At the ML-r2SCAN level, NaCaAlSi$_2$O$_7$ (space group P2$_1$, #4) (temperature: 300 K) shows an isotopically pure lattice thermal conductivity of 2.1 W/(m K).

At the ML-r2SCAN level, amorphous Te-Nb-Se-Ta (23 at.% Nb, 23 at.% Se and 19 at.% Ta, balance Te) (remark: a learned potential made the glass) shows a static dielectric constant of 19.

At the ML-HSE06 level, the (010) surface plane of CdYGaO$_4$ (cadmium yttrium gallium oxide) (space group Pnma, #62) (from the bulk band edges) shows an ionization energy of 6.9 eV.

At the ML-r2SCAN+rVV10 level, amorphous tantalum silicon magnesium niobium oxide (Ta$_{0.67}$Si$_{0.18}$Mg$_{0.1}$Nb$_{0.05}$O$_{2.26}$) (remark: a learned potential made the glass) shows a formation energy of -3.0 eV/atom.

According to ML-r2SCAN+rVV10, tribarium diarsenide (space group R$\bar{3}$c, #167) has an electron effective mass of 0.27 electron masses.

According to ML-r2SCAN, Mg$_{37}$ZrZn$_8$ intermetallic (space group P6/mmm, #191) has a shear modulus of 25 GPa.

At the ML-r2SCAN+rVV10 with HSE06 band edges level, Fm-3m Pd(100) on C2/m Lu2Si2O7(110) (remark: this method failed a lab check) shows an electron barrier of 2.9 eV.

According to ML-r2SCAN, TaNbW$_{14}$ intermetallic (space group P$\bar{6}$2c, #190) has a formation energy of 0.0 eV per atom.